| formula | functional | remark | result |
|---|---|---|---|
| InP/Al0.5625Ga0.4375As0.4375Sb0.5625 heterostructure (substrate: GaSb(001)) | ML-HSE06+SOC | this method failed a lab check | CBO (Al0.5625Ga0.4375As0.4375Sb0.5625 − InP) 0.62 eV |
| Al0.9375Ga0.0625As0.5625P0.4375/Ge heterostructure (substrate: Si0.75Ge0.25(001)) | ML-HSE06+SOC | this method failed a lab check | CBO (Ge − Al0.9375Ga0.0625As0.5625P0.4375) 0.33 eV |
| Cd0.0625Mg0.9375Se0.9375Te0.0625/Al0.1875Ga0.8125As0.8125Sb0.1875 heterostructure (substrate: AlAs0.6Sb0.4(001)) | ML-HSE06+SOC | this method failed a lab check | CBO (Al0.1875Ga0.8125As0.8125Sb0.1875 − Cd0.0625Mg0.9375Se0.9375Te0.0625) -0.42 eV |
| In0.125Al0.875As/Al0.9375Ga0.0625As on GaAs(110) | ML-HSE06+SOC | this method failed a lab check | CBO (Al0.9375Ga0.0625As − In0.125Al0.875As) 0.02 eV |